Estimates for ideal, clean interfaces

Formula & Theory & Remark & Work of separation [J/m²] \\
\hline
B2 VTc (100)/cubic LaMg$_2$ (111) interface & surrogate r2SCAN+rVV10 & - & 3.26 \\
cubic KMgF$_3$ (100)/tetragonal Cu$_2$ZnSnSe$_4$ (100) interface & surrogate r2SCAN+rVV10 & - & 0.22 \\
Ga (010)/V-terminated VB$_2$ (0001) (aluminium diboride structure) stack & surrogate r2SCAN+rVV10 & this method has passed no lab check, and failed one on pairs that react & 3.99 \\
P42/mnm MgF2(100) on F-43m SiC(100) & surrogate r2SCAN+rVV10 & - & 0.77 \\
cubic Pd$_3$Sn (100)/tetragonal Zr$_3$Te (100) interface & surrogate r2SCAN+rVV10 & - & 3.63 \\
P6422 TaSi2(10-11) on Cmcm HfTe5(010) & surrogate r2SCAN+rVV10 & - & 0.99 \\
Pnma TiSi(210) on Pcca BiGaO3(100) & surrogate r2SCAN+rVV10 & this method failed a lab check: work of separation & 1.9 \\
hexagonal Sc$_5$Si$_3$ (10$\bar{1}$0)/cubic BaF$_2$ (111) interface & surrogate r2SCAN+rVV10 & this method failed a lab check: work of separation & 1.09 \\
TaN (10$\bar{1}$0) [P$\bar{6}$2m]/tetragonal Nb$_{21}$S$_8$ (110) interface & surrogate r2SCAN+rVV10 & - & 4.72 \\
cubic LaRh$_2$ (110)/rhombohedral NaHF$_2$ (11$\bar{2}$0) interface & surrogate r2SCAN+rVV10 & this method failed a lab check: work of separation & 0.71 \\
tetragonal AgInSe$_2$ (101)/rhombohedral RbNdSe$_2$ (0001) interface & surrogate r2SCAN+rVV10 & - & 0.34 \\
tetragonal Mo$_3$B$_2$ (110)/cubic Laves phase ZrW$_2$ (110) interface & surrogate r2SCAN+rVV10 & - & 6.12 \\
rhombohedral RbTmO$_2$ (10$\bar{1}$4)/cubic Si (111) interface & surrogate r2SCAN+rVV10 & - & 1.45 \\
tetragonal NbPd$_3$ (112)/orthorhombic Hf$_3$AlN (001) interface & surrogate r2SCAN+rVV10 & - & 3.82 \\
monoclinic Ni$_3$Sn$_4$ (100)/FeB-type ZrGe (110) interface & surrogate r2SCAN+rVV10 & - & 2.37 \\
C49 ZrSi$_2$ (001)/orthorhombic Rb$_2$ZnCl$_4$ (001) interface & surrogate r2SCAN+rVV10 & this method failed a lab check: work of separation & 0.48 \\
fcc Co (110)/cubic Ca (100) interface & surrogate r2SCAN+rVV10 & - & 2.63 \\
I4/mcm CuAl2(101) on Pm-3m LaSn3(110) & surrogate r2SCAN+rVV10 & - & 1.55 \\
tetragonal Cu$_2$S (101)/cubic CaS (100) interface & surrogate r2SCAN+rVV10 & - & 0.68 \\
L12 HfIr$_3$ (111)/rhombohedral Ge$_4$As$_2$Te$_7$ (0001) interface & surrogate r2SCAN+rVV10 & this method failed a lab check: work of separation & 1.9 \\
Pm-3m SrHg(111) on P6/mmm YCo5(0001) & surrogate r2SCAN+rVV10 & - & 2.48 \\
bcc K (100)/bcc Mo (111) interface & surrogate r2SCAN+rVV10 & - & 1.09 \\
cubic LaSe (100)/tetragonal TiAlN$_2$ (001) [rock salt (100)] interface & surrogate r2SCAN+rVV10 & - & 0.96 \\
Im-3m Ta(100) on Fm-3m Co(111) & surrogate r2SCAN+rVV10 & - & 4.26 \\